compound  method  remark  work of separation [J/m²]
rhombohedral RbErS₂(0001) covered by orthorhombic Ag₂SO₄(001), fit 2  ML-r²SCAN+rVV10  this method failed a lab check  0.5